Surrogate-model predictions

Rh(111) deposited on cuprite-type Cu₂O(111) by surrogate r²SCAN+rVV10 (remark: this method failed a lab check: a work of adhesion's change between two substrates) → work of separation 2.3 J/m²
HoRh(110) on top of BaSe(100) by surrogate r²SCAN+rVV10 (remark: this method failed a lab check: work of separation) → work of separation 0.9 J/m²